* ZrTi2N4 (Cmcm): ML-r2SCAN modulus of elasticity 404 GPa
* K₂PrI₅ (Pnma): ML-r2SCAN+rVV10 and r2SCAN polaronic electron mass 3.7 m0
* AgNi₄Au (F4̄3m): ML-r2SCAN lowest plasmon energy 10 eV
* MgMnAlPd6 (Imm2): ML-r2SCAN lowest plasma frequency ω_p 3.6 eV
* Fr₂RbSb₂Br₉ (P3̄m1): ML-r2SCAN+rVV10 c-axis electron effective mass 0.4 m0
* Ba₂NiSb₆O₁₂ (P3): ML-r2SCAN+rVV10 predicted minimum direct energy gap 2.5 eV
* TmNi₄Si (F4̄3m): ML-r2SCAN bulk resistivity × electron mean free path 14 ×10⁻¹⁶ Ω m²
* Pb₂MoZn₂ (C2/m): ML-r2SCAN imaginary permittivity ε″ at 633 nm 25
* RbGe3P3 (Pnma), Si on P's site, in the growth that favours it most: ML-r2SCAN+rVV10 with HSE06 band edges (remark: further charges may be stable) E_form at the VBM (q = -1) 1.7 eV
* K₂AlP₂S₇ (C2/m): ML-r2SCAN+rVV10 predicted V(∂E_g^dir/∂V) 0.3 eV
* Y10V3Zn12B18W2 (Pmmm): ML-r2SCAN+rVV10 cohesive energy of the solid 5.2 eV atom⁻¹
* Ta₃GaC (Cmcm): ML-r2SCAN F_vib including zero-point energy at 100 K 44 meV per atom
* Mo3Al2Si4 (C2): ML-r2SCAN lowest plasma frequency ω_p 2.1 eV
* LuScTeS (P-3m1): ML-r2SCAN+rVV10 L* 69
* Mg₃Mn₃O₈ (C2/m): ML-r2SCAN+U shifted to the HSE06 gap optical absorption edge at 1 μm⁻¹ (direct transitions only) 2.3 eV
* Sc₂O₃ (Ia3̄), substitutional Co on the Sc site, defect formation energy minimized over growth conditions: ML-r2SCAN with HSE06 band edges (remark: further charges may be stable) E_form at the VBM (q = +2) -0.8 eV
* Y₃ScO₆ (Cmc2₁), at 300 kelvin: ML-r2SCAN median mean free path of heat carriers 35 nm
* Y₂Si₅Ga₃ (P4̄m2): ML-r2SCAN elastic constant C11 120 GPa
* Mn₂PdPt₃ (Pmc2₁): ML-r2SCAN resistivity–mean free path product along the worst axis 27 ×10⁻¹⁶ Ω m²
* Ti₃Ni₄ (I4/mmm): ML-r2SCAN volume dependence of the magnetic moment, ∂ln m/∂ln V 2.9
* BiRb₃Zn₂O₆ (C2/m): ML-HSE06 atomic volume 16 A^3/atom
* α-Ta(100) on top of tetragonal CuGaSe₂(110): ML-r2SCAN+rVV10 shortest distance across the interface 2.5 angstrom
* LaCaMg₂Ni (P4/mmm): ML-r2SCAN K/G 1.7
* ScSnAl₄ (F4̄3m): ML-r2SCAN Poisson ratio 0.32